# Values estimated by a neural network for possibly hypothetical materials (not first-principles results)

At the ML-r2SCAN+rVV10 level, amorphous As₂₈Te₂₈Se₄₄ (remark: a learned potential made the glass) shows an E-modulus of 16.1 GPa. At the ML-r2SCAN+rVV10 level, amorphous (Ta₂O₅)₀.₈₅(Ga₂O₃)₀.₁₅ (remark: a learned potential made the glass) shows an E-modulus of 89 GPa. At the ML-DFT (r2SCAN) level, amorphous Fe₃₃W₁₀Si₁₉B₃₈ (remark: a learned potential made the glass; the modulus is about 15% above a fully relaxed glass's) shows an E-modulus of 213 GPa. According to ML-r2SCAN+rVV10, amorphous Si₀.₈La₀.₂O₁.₃₃₅N₀.₃₇₇ (remark: a learned potential made the glass) has an E-modulus of 93 GPa. According to ML-r2SCAN+rVV10, amorphous P₇Te₂₄Se₆₉ (remark: a learned potential made the glass) has an E-modulus of 14.5 GPa. According to ML-DFT (r2SCAN), amorphous Fe₇₅Co₁₇Y₈ (remark: a learned potential made the glass; the modulus is about 15% above a fully relaxed glass's) has an E-modulus of 125 GPa. According to ML-r2SCAN+rVV10, Al2O3–Li2O–SiO2–ZrO2 glass (23.7 mol% Al2O3, 20.1 mol% Li2O, 36 mol% SiO2, 20.1 mol% ZrO2) (remark: a learned potential made the glass) has an E-modulus of 97 GPa. According to ML-r2SCAN+rVV10, amorphous Ag₄₇Ge₁₇S₃₆ (remark: a learned potential made the glass) has an E-modulus of 42.3 GPa. According to ML-r2SCAN+rVV10, amorphous Si₃₇C₆₃ (at.%, mass density 2.651 g cm⁻³) (remark: a learned potential made the glass) has an E-modulus of 255 GPa. According to ML-r2SCAN+rVV10, amorphous In10As6Se74Te10 (remark: a learned potential made the glass) has an E-modulus of 17.3 GPa. According to ML-r2SCAN+rVV10, amorphous In68Nb26Hf6 oxide (remark: a learned potential made the glass) has an E-modulus of 102 GPa. According to ML-DFT (r2SCAN), amorphous Fe₇₇Co₇B₁₆ (remark: a learned potential made the glass; the modulus is about 15% above a fully relaxed glass's) has an E-modulus of 167 GPa. According to ML-r2SCAN+rVV10, amorphous (Al₂O₃)₀.₇(Y₂O₃)₀.₂₃(P₂O₅)₀.₀₇ (remark: a learned potential made the glass) has an E-modulus of 126 GPa. At the ML-r2SCAN+rVV10 level, amorphous Nb39Ti38Zr23 oxide (remark: a learned potential made the glass) shows an E-modulus of 103 GPa. According to ML-r2SCAN+rVV10, amorphous Ti₆₂In₁₇Ge₂₁ (remark: a learned potential made the glass) has an E-modulus of 107 GPa. According to ML-r2SCAN+rVV10, amorphous Si₁₄C₄₈N₁₂H₂₆ (at.%, mass density 2.562 g cm⁻³) (remark: a learned potential made the glass) has an E-modulus of 238 GPa. According to ML-r2SCAN+rVV10, amorphous Si₀.₅₇Ba₀.₄₃O₁.₃₂₄N₀.₁₆₄ (remark: a learned potential made the glass) has an E-modulus of 59 GPa. At the ML-r2SCAN+rVV10 level, amorphous Cr92Al8 oxide (remark: a learned potential made the glass) shows an E-modulus of 43.3 GPa. According to ML-r2SCAN+rVV10, amorphous Ir₃₃B₅₇C₁₀ (mass density 3.236 g cm⁻³) (remark: a learned potential made the glass) has an E-modulus of 438 GPa. At the ML-r2SCAN+rVV10 level, amorphous Si₇C₈₁H₁₂ (at.%, mass density 2.140 g cm⁻³) (remark: a learned potential made the glass) shows an E-modulus of 205 GPa. According to ML-r2SCAN+rVV10, HfO2–ZnO glass (96 mol% HfO2, 4 mol% ZnO) (remark: a learned potential made the glass) has an E-modulus of 151 GPa. According to ML-r2SCAN+rVV10, amorphous Si₁₈C₄₄N₃₈ (at.%, mass density 2.348 g cm⁻³) (remark: a learned potential made the glass) has an E-modulus of 175 GPa. At the ML-r2SCAN+rVV10 level, amorphous S37Te36Sb27 (remark: a learned potential made the glass) shows an E-modulus of 20.5 GPa. At the ML-r2SCAN+rVV10 level, amorphous (HfO₂)₀.₈₆₄(La₂O₃)₀.₀₉₁(Y₂O₃)₀.₀₄₅ (remark: a learned potential made the glass) shows an E-modulus of 130 GPa. At the ML-r2SCAN+rVV10 level, amorphous Ir68La16Ge9B7 oxide (remark: a learned potential made the glass) shows an E-modulus of 78 GPa. At the ML-r2SCAN+rVV10 level, amorphous Zr₀.₅₁Ba₀.₃₂Si₀.₁₃Sr₀.₀₄O₁.₃₆₂N₀.₁₈₆ (remark: a learned potential made the glass) shows an E-modulus of 77 GPa. According to ML-r2SCAN+rVV10, amorphous As₃₈Sb₃₀Se₁₂S₂₀ (remark: a learned potential made the glass) has an E-modulus of 23.8 GPa. At the ML-r2SCAN+rVV10 level, amorphous Ga26Se74 (remark: a learned potential made the glass) shows an E-modulus of 21.8 GPa. At the ML-r2SCAN+rVV10 level, amorphous Y₀.₇₂Si₀.₂₈O₀.₇₀₄N₀.₆₂₄ (remark: a learned potential made the glass) shows an E-modulus of 117 GPa. At the ML-r2SCAN+rVV10 level, amorphous Ge₁₅Sb₁₉Te₆₆ (remark: a learned potential made the glass) shows an E-modulus of 21.5 GPa. At the ML-r2SCAN+rVV10 level, In2O3–GeO2–Al2O3–ZnO glass (59.7 mol% In2O3, 18.5 mol% GeO2, 8.4 mol% Al2O3, 13.4 mol% ZnO) (remark: a learned potential made the glass) shows an E-modulus of 106 GPa. At the ML-r2SCAN+rVV10 level, amorphous (SiO₂)₀.₅₇₅(B₂O₃)₀.₁₉₈(ZrO₂)₀.₂₂₈ (remark: a learned potential made the glass) shows an E-modulus of 55 GPa.